crystal & symmetry & theory & remark & top zone-centre optical mode [cm⁻¹] \\
\hline
Sc$_{2}$Sr$_{2}$O$_{5}$ & Pbam & ML-r²SCAN & without LO-TO splitting & 723 \\
V$_{4}$SiO$_{4}$Te$_{4}$ & Cmm2 & ML-r²SCAN & without LO-TO splitting & 781 \\